1. amorphous Si41Al33Y26 oxynitride with 40% N: ML-HSE06 (remark: a learned potential made the glass) estimated band gap (tail states included) 4.25 eV
2. hexagonal TiRu2Al5Si (space group P6_3mc), (11-20) face: ML-r2SCAN surface energy per unit area 1.62 J/m²
3. tetragonal Cd2SiS4 (space group I-4), carriers: electrons: ML-HSE06 with spin-orbit coupling where it matters, over all directions effective mass of electrons 0.274 mₑ
4. monoclinic Hf2TiS4 (space group C2/m): ML-HSE06 estimated VBM–CBM gap 0.00 eV
5. trigonal LiCaFeN2 (space group P3m1), germanium substitutional on nitrogen (Ge(N)): an ML model of the study of a defect (r²SCAN+rVV10, against HSE06's band edges) (remark: further charges may be stable) defect formation energy for a midgap Fermi level, minimized over the allowed atomic chemical potentials 4.14 eV
6. orthorhombic Ca2NiZn2 (space group Ibam): ML-r2SCAN bulk modulus 45.3 GPa
7. AcMg4Ni2As3 (space group C2/m): ML-r2SCAN plasma frequency ωp 2.23 eV
8. RuAl (110)/single-layer PtSe2 contact: ML-r²SCAN+rVV10 work of separation without relaxation 1.81 J/m²